Estimates, from a fitted model

Each compound, then its ML-estimated shear modulus μ [GPa]
LuO10Sn3V is 73
EuK2Se2 is 13.2
In2Mg is 11.5
cubic Ca2.99Co0.01Fe1.96C0.04Si3O12 (Ia-3d) is 88
Sm2Zr2S7 is 40.1
Fe3Ga2O12Si3 is 82
TiB2Rh2C is 86
TaTiSr is 19.8